Learned estimates of DFT results for real and hypothetical materials (not simulated directly):

Ir (001)/Sc2Si2O7 (111) (thortveitite type) interface by ML-r2SCAN+rVV10 (remark: this method failed a lab check) => work of separation W_sep 1.28 J/m2
Ga (010)/TiSi (210) (FeB type) interface by ML-r2SCAN+rVV10 (remark: this method failed a lab check) => work of separation W_sep 2.08 J/m2
Ca (001)/MoC (10−11) (tungsten carbide type) interface by ML-r2SCAN+rVV10 (remark: this method failed a lab check) => work of separation W_sep 1.99 J/m2
Fe(110) on ZrO2-ended BaZrO3(001) (cubic perovskite structure) by ML-r2SCAN+rVV10 (remark: this method failed a lab check) => work of separation W_sep 1.54 J/m2
Ga (010)/HfO2 (100) (polar orthorhombic hafnia structure) interface by ML-r2SCAN+rVV10 (remark: this method failed a lab check) => work of separation W_sep 0.88 J/m2
Al (001)/ZrO2 (111) (baddeleyite structure) interface by ML-r2SCAN+rVV10 (remark: this method failed a lab check) => work of separation W_sep 1.01 J/m2
Pd (001)/ZnF2 (110) (rutile type) interface by ML-r2SCAN+rVV10 (remark: this method failed a lab check) => work of separation W_sep 0.78 J/m2
Tl (0001)/Mg-terminated KMgF3 (001) (cubic perovskite type) interface by ML-r2SCAN+rVV10 (remark: this method failed a lab check) => work of separation W_sep 0.34 J/m2
In (101)/GeO2 (110) (rutile structure) interface by ML-r2SCAN+rVV10 (remark: this method failed a lab check) => work of separation W_sep 1.02 J/m2
Ga(010) on BaO(001) (rock salt structure) by ML-r2SCAN+rVV10 (remark: this method failed a lab check) => work of separation W_sep 0.81 J/m2
Pb (111)/Al-terminated V2AlC (0001) (211 MAX type) interface by ML-r2SCAN+rVV10 (remark: this method failed a lab check) => work of separation W_sep 1.34 J/m2
CoAl (110)/ZrC (110) (rock salt type) interface by ML-r2SCAN+rVV10 (remark: this method failed a lab check) => work of separation W_sep 3.83 J/m2
Al (111)/NbN (001) (rock salt type) interface by ML-r2SCAN+rVV10 (remark: this method failed a lab check) => work of separation W_sep 1.67 J/m2
Li(110) on TiAl-ended Ti3AlN(001) (antiperovskite structure) by ML-r2SCAN+rVV10 (remark: this method failed a lab check) => work of separation W_sep 1.67 J/m2
Ir (001)/Sn-terminated Zr2SnC (0001) (211 MAX type) interface by ML-r2SCAN+rVV10 (remark: this method failed a lab check) => work of separation W_sep 4.37 J/m2
In (101)/PbO (001) (litharge type) interface by ML-r2SCAN+rVV10 (remark: this method failed a lab check) => work of separation W_sep 0.37 J/m2
AgMg (110)/NbC (001) (rock salt type) interface by ML-r2SCAN+rVV10 (remark: this method failed a lab check) => work of separation W_sep 1.61 J/m2
Sb (0001)/Al-terminated Ta2AlC (0001) (211 MAX type) interface by ML-r2SCAN+rVV10 (remark: this method failed a lab check) => work of separation W_sep 1.04 J/m2
Sn(100) on In2O3(0001) (corundum structure) by ML-r2SCAN+rVV10 (remark: this method failed a lab check) => work of separation W_sep 1.02 J/m2
In (101)/Sc-terminated ScB2 (0001) (aluminium diboride type) interface by ML-r2SCAN+rVV10 (remark: this method failed a lab check) => work of separation W_sep 2.44 J/m2
CuZn (110)/LiNbO3 (11−20) (lithium niobate type) interface by ML-r2SCAN+rVV10 (remark: this method failed a lab check) => work of separation W_sep 0.76 J/m2
Ce (001)/Ti2N (101) (anti-rutile type) interface by ML-r2SCAN+rVV10 (remark: this method failed a lab check) => work of separation W_sep 2.93 J/m2
Al (111)/C (001) (diamond structure) interface by ML-r2SCAN+rVV10 (remark: this method failed a lab check) => work of separation W_sep 3.07 J/m2
Cr(110) on ScN(001) (rock salt structure) by ML-r2SCAN+rVV10 (remark: this method failed a lab check) => work of separation W_sep 1.93 J/m2